Task: estimate the ML-r2SCAN+rVV10 result for C14H12FBO in Pc.
Answer: electron effective mass 4.5 electron masses

Q: What does ML-r2SCAN meta-GGA give for Fr4RbAu5 in I4/m, #87?
A: The electron effective mass is 0.33 electron masses.